Rough figures, taken from calculations and perturbed at random

Calculations on Si on Ga's site next to interstitial F in InGaZnO4 [P2/m] (an ordered alloy) with approximate hybrid DFT (HSE06) (remark: Si_Ga–F_i(0) can rearrange into a lower defect; Si_Ga–F_i can rearrange into a lower defect; F_i can rearrange into a lower defect) yield a binding energy (positive if they attract) (between neutral defects) of 2.3 eV.
With approximate DFT (r2SCAN), we obtain for Sb migration by the interstitial mechanism in InP [F-43m] (zinc-blende, charge +1) a migration barrier (in all three dimensions) of 0.79 eV.
Calculations on Ca migration by the vacancy mechanism in ZnTe [F-43m] (zinc-blende, on Zn's site, paired with a vacancy of Zn, charge -2) with approximate hybrid DFT (HSE06) yield a migration barrier (in all three dimensions) of 1.14 eV.
Calculations on vacancy-mediated germanium diffusion on the tantalum sublattice in rock salt tantalum monocarbide with approximate DFT (r2SCAN) (remark: The lowest form has the vacancy as far from the guest as the definition allows, so they may repel, and be kept together only by the definition) yield a migration barrier (in all three dimensions) of 4.36 eV.
With approximate DFT (r2SCAN), we obtain for Ag migration by the interstitial mechanism in CaF2 [Fm-3m] (fluorite-type, charge +1) (remark: r2SCAN's barrier changed by -0.33 eV from the smaller supercell to the larger, so it may not be converged in the cell's size) a migration barrier (in all three dimensions) of 1.9 eV.
Calculations on the (Mg_Hf + Ti_Hf) complex in ordered Hf₀.₅Zr₀.₅O₂ [Pc, no. 7] (long-range-ordered alloy) with approximate hybrid DFT (HSE06) (remark: the host may rearrange around Mg_Hf(0)) yield a binding energy (positive if they attract) (Mg_Hf(0) + Ti_Hf(0) → Mg_Hf–Ti_Hf(0)) of 0.52 eV.
Calculations on Fe on Ga's site next to interstitial F in wurtzite GaN [P63mc] with approximate hybrid DFT (HSE06) (remark: Fe_Ga–F_i can rearrange into a lower defect; F_i can rearrange into a lower defect) yield a binding energy (positive if they attract) (between neutral defects) of 0.67 eV.
Calculations on Zn on Al's site next to Zr on Al's site in α-Al2O3 [R-3c] with approximate hybrid DFT (HSE06) yield a binding energy (positive if they attract) (Zn_Al(-1) + Zr_Al(+1) → Zn_Al–Zr_Al(0)) of 0.46 eV.